ML-r²SCAN+rVV10 predicts that tetragonal Ti3Be6Bi4P11 (I-4, No. 82) has a bare plasma frequency ω_pl of 1.86 eV.
ML-G0W0 with spin-orbit coupling predicts that tetragonal MgSrSi2As4 (I-4, No. 82) has an estimated bandgap of 1.61 eV.
ML-HSE06 + SOC predicts that the InGaAs (43.75% In)/In0.6875Al0.1875Ga0.125As interface, (110) orientation, at the in-plane lattice constant of GaAs (remark: this method failed a lab check) has an electron barrier from the first layer into the second layer of 0.03 eV.
ML-r²SCAN+rVV10 gives the monoclinic C4H7N3O(10-1) surface (P21/c, No. 14) (from the bulk band edges) an E_vac − E_VBM of 5.81 eV.
ML-DFT (r2SCAN) gives the amorphous SiO2/HfO2 interface modified by an oxide layer of 75 at.% Sc and 25 at.% Bi on a cation basis (remark: a learned potential made the glass; this method failed a lab check; the HfO2 is largely crystalline) a threshold-voltage change (ΔV_TH) of -0.307 V.
ML-r²SCAN+rVV10 gives tetragonal Fe4SiAs2 (I4/mcm, No. 140) a heat of formation of -0.07 eV per atom.
ML-r²SCAN+rVV10 with HSE06 band edges gives Fm-3m CrN(100) on R-3m NaHoS2(0001) (remark: 4f levels left out) a hole barrier from the film into the substrate of -0.39 eV.
ML-DFT (r2SCAN) predicts that Ir2Li (Pnma) has an electrical resistivity at 300 K of 23.7 μΩ cm.
ML-HSE06 + SOC gives the InAlP (12.5% In)/AlAs interface, (001) orientation, at the in-plane lattice constant of GaAs (remark: this method failed a lab check) an electron barrier from the first layer into the second layer of 0.31 eV.
ML-r²SCAN+U predicts that monoclinic VPd2Sb4 (C2/m, No. 12) (remark: without LO-TO splitting) has a highest optical phonon frequency at Γ of 222 cm-1.
ML-DFT (r2SCAN) gives amorphous Ge37Sb17S34Se12 (remark: a learned potential made the glass) a static relative permittivity of 19.6.
ML-DFT (r2SCAN) gives the GaSb(001)/V3B2 interface an interfacial energy of 1.62 J m⁻².